| Compound | Space group | Case | Method | Remark | Result |
|---|---|---|---|---|---|
| LaPd₃(110) [Pm3̄m] grown on rubidium sulfide (110) [Fm3̄m] | - | - | ML-r2SCAN+rVV10 | this method failed a lab check | work of separation 1.21 J/m² |
| LiAs3O8 | Cmmm | - | ML-DFT (r2SCAN) | - | estimated VBM–CBM gap 1.12 eV |
| W₂OS₃ | P6̄m2 | - | ML-r2SCAN and r2SCAN+rVV10 | - | static k value 10.4 |
| manganese iron iridium oxide (MnFeIr₂O₆) | P1 | - | ML-PBEsol+U | - | static k value 19.7 |
| ScRuIr2 | P4/mmm | - | ML-DFT (r2SCAN) | - | bare plasma frequency ωpl 6.76 eV |
| CaNd2Os3Ge9 | I4mm | - | ML-DFT (r2SCAN) | - | enthalpy of formation -0.42 eV atom⁻¹ |
| nickel platinum germanide (Ni₂PtGe) | I4/mcm | (001) face | ML-DFT (r2SCAN) | - | workfunction 4.78 eV |
| SnOS | P2₁3 | antisite S on the O sublattice | ML-r2SCAN with HSE06 band edges | further charges may be stable | donor level (+/0) above Ev 0.61 eV |
| Sr₅Au₉ intermetallic | R3̄m | - | ML-DFT (r2SCAN) | - | electron-phonon resistivity at 300 K 26.3 μΩ cm |
| Cs2Cu2SnO4 | C2/c | - | ML-DFT (r2SCAN) | - | hole mass 7.0 m_0 |
| strontium bismuth scandium oxide (Sr₆Bi₂Sc₁₂O₂₇) | Cc | - | ML-DFT (r2SCAN) | - | modulus of elasticity in shear 61 GPa |
| LiAmTe2 | R-3m | - | ML-DFT (r2SCAN) | - | enthalpy of formation -1.32 eV atom⁻¹ |
| a-Al₂O₃–crystalline Ru₃Ti interface | - | - | ML-DFT (r2SCAN) | a learned potential made the glass; this method failed a lab check | effective gate work function φm,eff 4.49 eV |
| amorphous Mo₆₆B₃₄ (at.%) | - | - | ML-DFT (r2SCAN) | a learned potential made the glass | density 8.86 g cm⁻³ |
| thallium copper lead sulfide (Tl₂Cu₂PbS₄) | Ibam | - | ML-GW (G0W0@HSE06) | - | estimated VBM–CBM gap 0.67 eV |
| 1L-PtS₂/niobium(110) | - | - | ML-r2SCAN+rVV10 with HSE06 band edges | this method failed a lab check | Schottky barrier to the conduction band 1.89 eV |